formula & space group & functional & m$_{h}$* [m₀] \\
\hline
C$_{10}$H$_{10}$F$_{2}$N$_{2}$OS & P$\bar{1}$ & ML-r²SCAN+rVV10 & 10 \\
Hf$_{3}$Ti$_{3}$Sn$_{2}$O$_{16}$ & P1 & ML-r²SCAN+U & 5 \\
Ca$_{2}$AlO$_{3}$Br & P6$_{3}$/mmc & ML-r²SCAN+rVV10 & 2.0 \\
RbNaMo2O4 & Pm & ML-r²SCAN+U & 2.5 \\
Ge$_{11}$H$_{16}$N$_{2}$O$_{2}$SiW & P$\bar{1}$ & ML-r²SCAN+rVV10 & 3.1 \\
Sc4Al2O9 & Pbcn & ML-r²SCAN & 5 \\
C$_{2}$H$_{2}$CuAs$_{3}$ & P$\bar{1}$ & ML-r²SCAN+rVV10 & 0.9 \\
TaP3Pd2O12 & C2/c & ML-r²SCAN & 8 \\
NH$_{4}$MnF$_{3}$ & P$\bar{1}$ & ML-r²SCAN+U & 12 \\
Na6GaSbP22 & P-1 & ML-r²SCAN & 2.3 \\
Li$_{6}$Be$_{3}$(BO$_{3}$)$_{4}$ & P$\bar{1}$ & ML-r²SCAN & 9 \\
ZnGaH$_{12}$C$_{18}$BrO$_{4}$ & P$\bar{1}$ & ML-r²SCAN+rVV10 & 8 \\